1. InNbF₆ (R3̄, no. 148), F vacancy defect: ML-r2SCAN with HSE06 band edges (remark: further charges may be stable) transition level above valence band (+1/0) 2.00 eV
2. Hg₃SeS₂O₁₂ (P1̄, no. 2), calculated at 300 K: ML-DFT (r2SCAN) isotopically pure lattice thermal conductivity 0.79 W/(m K)
3. Sc₂Ti₄ZnN₆ (Imm2, no. 44): ML-DFT (r2SCAN) formation energy -1.75 eV per atom
4. silicon (100) contacted by Pd₂B, with interfacial H: ML-DFT (r2SCAN) interface energy 0.24 J/m²